Values estimated by a neural network.

At the ML-r²SCAN level, rhombohedral AgGe12O13 in R-3 shows an elastic shear modulus of 20.0 GPa.